# Properties predicted by machine learning for real and hypothetical materials

Calculations on P3121 GaPO4(0001) on R-3m KNdS2(10-14) with ML-r²SCAN+rVV10 with HSE06 band edges (remark: 4f levels left out) yield a valence band lineup (film measured from the substrate) of -2.49 eV. Calculations on a ZnGa$_2$O$_4$ (110)/cubic PbTiO$_3$ (100) stack with ML-r²SCAN+rVV10 with HSE06 band edges yield a valence band lineup (film measured from the substrate) of -1.58 eV. Calculations on a KF (100)/K$_2$PtS$_2$ (001) stack with ML-r²SCAN+rVV10 with HSE06 band edges yield a valence band lineup (film measured from the substrate) of -4.49 eV. With ML-r²SCAN+rVV10 with HSE06 band edges, we obtain for a PtS (112)/c-BN (100) stack a valence band lineup (film measured from the substrate) of 1.19 eV.